Surrogate-model predictions

Zr<sub>3</sub>Ge(100) (P4<sub>2</sub>/n)/ZnO(11-20) (P6<sub>3</sub>mc) junction
functional: ML-predicted r2SCAN+rVV10
remark: this method failed a lab check: work of separation
work of separation: 3.2 J/m²